crystalline Mo3TlN4/a-ZrO2 stack, interfacial oxygen 7 nm⁻² by ML-r2SCAN meta-GGA (remark: a learned potential made the glass; this method failed a lab check) → effective work function 5.2 eV
CaRu/a-ZrO2 stack by ML-r2SCAN meta-GGA (remark: a learned potential made the glass; this method failed a lab check) → effective work function 3.6 eV
Mg3Ag/a-ZrO2 stack by ML-r2SCAN meta-GGA (remark: a learned potential made the glass; this method failed a lab check) → effective work function 3.5 eV
Zn3Ti/a-SiO2 stack by ML-r2SCAN meta-GGA (remark: a learned potential made the glass; this method failed a lab check) → effective work function 3.9 eV
In3Ni on amorphous SiO2 by ML-r2SCAN meta-GGA (remark: a learned potential made the glass; this method failed a lab check) → effective work function 4.1 eV
largely disordered La3Y/a-HfO2 stack, interfacial oxygen 4.5 nm⁻² by ML-r2SCAN meta-GGA (remark: a learned potential made the glass; this method failed a lab check) → effective work function 3.3 eV
largely disordered MoBi/a-Al2O3 stack by ML-r2SCAN meta-GGA (remark: a learned potential made the glass; this method failed a lab check) → effective work function 4.2 eV
Zr3Ag/a-SiO2 stack by ML-r2SCAN meta-GGA (remark: a learned potential made the glass; this method failed a lab check) → effective work function 3.8 eV
AgV/a-HfO2 stack, interfacial oxygen 4.5 nm⁻² by ML-r2SCAN meta-GGA (remark: a learned potential made the glass; this method failed a lab check) → effective work function 4.3 eV
MgW on amorphous HfO2 with 4.5 O/nm² between them by ML-r2SCAN meta-GGA (remark: a learned potential made the glass; this method failed a lab check) → effective work function 3.5 eV
Pt3Pb on amorphous SiO2 by ML-r2SCAN meta-GGA (remark: a learned potential made the glass; this method failed a lab check) → effective work function 4.3 eV
crystalline Hf3W/a-ZrO2 stack, interfacial oxygen 4.5 nm⁻² by ML-r2SCAN meta-GGA (remark: a learned potential made the glass; this method failed a lab check) → effective work function 3.6 eV
crystalline Co3NbN4/a-HfSiO4 stack by ML-r2SCAN meta-GGA (remark: a learned potential made the glass; this method failed a lab check) → effective work function 4.3 eV
Mo3Pt/a-ZrO2 stack, interfacial oxygen 7 nm⁻² by ML-r2SCAN meta-GGA (remark: a learned potential made the glass; this method failed a lab check) → effective work function 4.7 eV
crystalline Ru3Ir on amorphous HfO2 by ML-r2SCAN meta-GGA (remark: a learned potential made the glass; this method failed a lab check) → effective work function 4.7 eV
AlCr/a-HfO2 stack, interfacial oxygen 7 nm⁻² by ML-r2SCAN meta-GGA (remark: a learned potential made the glass; this method failed a lab check) → effective work function 3.7 eV
largely disordered Tl3Ni on amorphous Al2O3 by ML-r2SCAN meta-GGA (remark: a learned potential made the glass; this method failed a lab check) → effective work function 3.8 eV
crystalline CrW/a-HfSiO4 stack by ML-r2SCAN meta-GGA (remark: a learned potential made the glass; this method failed a lab check) → effective work function 4.3 eV
CdTa on amorphous HfSiO4 by ML-r2SCAN meta-GGA (remark: a learned potential made the glass; this method failed a lab check) → effective work function 4.0 eV
Ca3Al/a-Al2O3 stack by ML-r2SCAN meta-GGA (remark: a learned potential made the glass; this method failed a lab check) → effective work function 3.2 eV
Nb3Ti/a-Al2O3 stack by ML-r2SCAN meta-GGA (remark: a learned potential made the glass; this method failed a lab check) → effective work function 3.8 eV
crystalline HfTiC2/a-Al2O3 stack, interfacial oxygen 2 nm⁻² by ML-r2SCAN meta-GGA (remark: a learned potential made the glass; this method failed a lab check) → effective work function 3.6 eV
crystalline Ru3Pt/a-HfO2 stack, interfacial oxygen 2 nm⁻² by ML-r2SCAN meta-GGA (remark: a learned potential made the glass; this method failed a lab check) → effective work function 5.0 eV
NiIr/a-SiO2 stack by ML-r2SCAN meta-GGA (remark: a learned potential made the glass; this method failed a lab check) → effective work function 4.6 eV
largely disordered Sr/a-HfSiO4 stack, interfacial oxygen 7 nm⁻² by ML-r2SCAN meta-GGA (remark: a learned potential made the glass; this method failed a lab check) → effective work function 3.6 eV
Al3Ba/a-Al2O3 stack by ML-r2SCAN meta-GGA (remark: a learned potential made the glass; this method failed a lab check) → effective work function 3.3 eV
AlPb/a-ZrO2 stack by ML-r2SCAN meta-GGA (remark: a learned potential made the glass; this method failed a lab check) → effective work function 3.7 eV
ScCr/a-HfO2 stack by ML-r2SCAN meta-GGA (remark: a learned potential made the glass; this method failed a lab check) → effective work function 3.3 eV
crystalline Pd3Zr/a-ZrO2 stack by ML-r2SCAN meta-GGA (remark: a learned potential made the glass; this method failed a lab check) → effective work function 4.0 eV
crystalline Nb3ZrC4 on amorphous Al2O3 with 2 O/nm² between them by ML-r2SCAN meta-GGA (remark: a learned potential made the glass; this method failed a lab check) → effective work function 4.0 eV
AlCo/a-ZrO2 stack by ML-r2SCAN meta-GGA (remark: a learned potential made the glass; this method failed a lab check) → effective work function 3.9 eV
Bi3Ti/a-Al2O3 stack by ML-r2SCAN meta-GGA (remark: a learned potential made the glass; this method failed a lab check) → effective work function 4.2 eV